Machine-learning estimates, not calculations

{"compound": "SrSnO3(101) [Pnma] with a FeB(210) [Pnma] overlayer", "method": "ML-r2SCAN+rVV10", "remark": "this method failed a lab check: work of separation", "work of separation [J/m^2]": 1.8}